# Surrogate-model predictions for known or invented materials

cubic Fe2V2Al7Ti4Y (F-43m) by ML-DFT (r2SCAN) → real part of the dielectric function at 633 nm 3.5
trigonal Au6Pd3HgGa2Ba2 (P3m1) by ML-DFT (r2SCAN) → real part of the dielectric function at 633 nm -5.8
monoclinic Co2TeSe3 (C2/m) by ML-r²SCAN+rVV10 → real part of the dielectric function at 633 nm 1.8
Ta4NiGe (P4/mcc) by ML-DFT (r2SCAN) → real part of the dielectric function at 633 nm 6.6
monoclinic Ni2La5Ge5 (C2/m) by ML-DFT (r2SCAN) → real part of the dielectric function at 633 nm 2.6
NbAgSbS4 (Cmcm) by ML-r²SCAN+rVV10 → real part of the dielectric function at 633 nm 10.4
triclinic AuPd2Ca3 (P-1) by ML-DFT (r2SCAN) → real part of the dielectric function at 633 nm -7.1
tetragonal Sn4Pt3IrSr2 (P-4m2) by ML-DFT (r2SCAN) → real part of the dielectric function at 633 nm -8.5
YNi2Zn (R-3m) by ML-DFT (r2SCAN) → real part of the dielectric function at 633 nm -6.0
monoclinic Sr2Rh2Y3 (C2/m) by ML-DFT (r2SCAN) → real part of the dielectric function at 633 nm -2.1
Pr21ZrBe12Sn35 (C2/m) by ML-DFT (r2SCAN) → real part of the dielectric function at 633 nm 4.1
monoclinic Zn2PdCa8 (C2/m) by ML-DFT (r2SCAN) → real part of the dielectric function at 633 nm -8.2
hexagonal Fe6MnGe6 (P6/mmm) by ML-DFT (r2SCAN) → real part of the dielectric function at 633 nm 1.3
orthorhombic Sc4Sb3P (Cmmm) by ML-DFT (r2SCAN) → real part of the dielectric function at 633 nm 8.1
tetragonal Fe5YGe (P4/nmm) by ML-DFT (r2SCAN) → real part of the dielectric function at 633 nm -3.1
monoclinic La6P2O3S (C2/m) by ML-r²SCAN+rVV10 → real part of the dielectric function at 633 nm 1.3
monoclinic NiY4Ra2SbP (P21/m) by ML-DFT (r2SCAN) → real part of the dielectric function at 633 nm 3.4
tetragonal Ag4Ga3AuBa2 (P-4m2) by ML-DFT (r2SCAN) → real part of the dielectric function at 633 nm -11.1
tetragonal Al4Ag4Sr (I-4m2) by ML-DFT (r2SCAN) → real part of the dielectric function at 633 nm -3.6
triclinic Ag3V5ScLa4Sb7 (P1) by ML-r²SCAN+rVV10 → real part of the dielectric function at 633 nm 9.8
hexagonal Rh2Ga3In3Ca4 (P63/mmc) by ML-DFT (r2SCAN) → real part of the dielectric function at 633 nm -1.6
Hf3TaTe3Se5 (C2/m) by ML-r²SCAN+rVV10 → real part of the dielectric function at 633 nm 4.4
Sr4V3O10 (I4/mcm) by ML-DFT (r2SCAN) → real part of the dielectric function at 633 nm 3.7
tetragonal Pt2CaGeAs (I4mm) by ML-DFT (r2SCAN) → real part of the dielectric function at 633 nm -1.5
monoclinic Y5LaSb6 (C2/m) by ML-r²SCAN+rVV10 → real part of the dielectric function at 633 nm 8.2
orthorhombic RhRu2Ni15Mg2La2 (Imma) by ML-DFT (r2SCAN) → real part of the dielectric function at 633 nm -7.3
tetragonal GaCrNi2 (P4/mmm) by ML-DFT (r2SCAN) → real part of the dielectric function at 633 nm -1.5
RuPt5Al (P4/mmm) by ML-DFT (r2SCAN) → real part of the dielectric function at 633 nm -10.8
orthorhombic Au4Ru4CoTa7 (Fmmm) by ML-DFT (r2SCAN) → real part of the dielectric function at 633 nm 3.8
orthorhombic IrNiSi (Pnma) by ML-DFT (r2SCAN) → real part of the dielectric function at 633 nm 1.7
tetragonal Ir2ZrHfCa (I-4m2) by ML-DFT (r2SCAN) → real part of the dielectric function at 633 nm 3.9
orthorhombic RhEr2Si3 (C2221) by ML-DFT (r2SCAN) → real part of the dielectric function at 633 nm 3.6